# Learned estimates of DFT results for known or invented materials (not first-principles results)

ML-RPBE run on Cu3Pt4(100) surface (C2/m, monoclinic) finished: nitrogen adsorption energy calculated with the RPBE functional = 0.92 eV
an ML model of the study of adsorption in HSE06+D4 (starting from r2SCAN's structures) run on C4GdMo(211) surface (Pbam, orthorhombic) finished: H adsorption energy (HSE06+D4) = -1.20 eV
ML-RPBE run on GeHg2P4Sn(100) surface (I-4, tetragonal) finished: hydrogen adsorption energy calculated with the RPBE functional = -0.13 eV
an ML model of the study of adsorption in HSE06+D4 (starting from r2SCAN's structures) run on CMoNTa(110) surface (Imm2, orthorhombic) finished: Cl adsorption energy (HSE06+D4) = -2.52 eV
an ML model of the study of adsorption in HSE06+D4 (starting from r2SCAN's structures) run on AlS2V(110) surface (P4/mmm, tetragonal) finished: H adsorption energy (HSE06+D4) = 0.06 eV
an ML model of the study of adsorption in HSE06 (starting from r2SCAN+rVV10's structures) run on As2SiTe(102) surface (I-42d, tetragonal) finished: E_ad of S using HSE06 = -0.38 eV
ML-DFT (r2SCAN) run on Pt3Tl2S2 (R-3m), (0001) surface finished: E_ad of O using r²SCAN = 1.62 eV
ML-BEEF-vdW, on RPBE's structures run on PdY(0001) surface (R-3m, rhombohedral) finished: adsorption energy ΔE_H calculated with the BEEF-vdW functional = -0.58 eV